Values estimated by a neural network:

Q: What does ML-r2SCAN+rVV10 give for BaSAs4 (Pm) (remark: without LO-TO splitting)?
A: The highest phonon wavenumber at q = 0 (without LO–TO splitting) is 347 cm^-1.

Task: estimate the ML-HSE06 result for a chlorine dopant on a sulfur site (Cl_S) in AgZn2AlS4 (I-42m) (remark: further charges may be stable).
Answer: (+/0) CTL above the VBM 3.08 eV

Task: estimate the ML-r2SCAN+rVV10 result for Rb2SnF2Se (C2/m).
Answer: incompressibility 21.2 GPa

Task: estimate the ML-r2SCAN+rVV10 result for monoclinic BaBiO3(10-1) covered by antifluorite Ir2P(110) (remark: this method failed a lab check).
Answer: work per unit area to separate the interface into two free surfaces 2.15 J m⁻²

Q: What does ML-r²SCAN give for BaLi7La2MnAs2O4 (P-4m2)?
A: The incompressibility is 68 GPa.

Q: What does ML-r²SCAN give for Y4FeGe8 (Imma)?
A: The incompressibility is 81 GPa.

Q: What does ML-r²SCAN give for the (20-21) facet of KCu3Se2 (P-3m1)?
A: The ionization energy is 4.26 eV.

Q: What does ML-r2SCAN with hybrid band edges give for the amorphous Lu2O3/GaSb heterojunction (remark: a learned potential made the glass; this method failed a lab check)?
A: The conduction band offset (Lu2O3 relative to GaSb) is 2.12 eV.

Task: estimate the ML-r2SCAN+rVV10 result for orthorhombic PtGe(101) covered by rhombohedral double perovskite Ba2BiSbO6(0001), coincidence cell 3 (remark: this method failed a lab check).
Answer: work per unit area to separate the interface into two free surfaces 1.11 J m⁻²

Task: estimate the ML-r²SCAN result for Ba5Zn3In4Pd2 (Pm).
Answer: predicted electronic band gap 0.00 eV

Task: estimate the ML-r²SCAN result for Dy2Hg4W13O44 (P2/c).
Answer: electron effective mass 2.9 mₑ

Task: estimate the ML-r²SCAN result for a single Cu ↔ Ru site swap in Y4RuCu3 (P4/mmm) (charge: 0).
Answer: defect formation energy E_form of a closely spaced antisite pair 0.03 eV